Surrogate-model predictions

Task: estimate the ML-predicted r²SCAN+rVV10 result for Ge(111) (Fd-3m) covered by ScNi<sub>2</sub>(111) (Fd-3m) (remark: this method failed a lab check: work of separation).
Answer: work of separation per unit area 2.77 J m⁻²

Q: What does ML-predicted r²SCAN+rVV10 give for LiAlGe(110) (F-43m) covered by WN(0001) (P-6m2) (remark: this method failed a lab check: work of separation)?
A: The work of separation per unit area is 3.44 J m⁻².

Q: What does ML-predicted r²SCAN+rVV10 give for Cu<sub>2</sub>CdGeTe<sub>4</sub>(001) (I-42m) covered by ScAs(100) (Fm-3m) (remark: this method failed a lab check: work of separation)?
A: The work of separation per unit area is 0.67 J m⁻².

Q: What does ML-predicted r²SCAN+rVV10 give for YPt<sub>2</sub>(100) (Fd-3m) covered by SmRh(100) (Pm-3m)?
A: The work of separation per unit area is 3.83 J m⁻².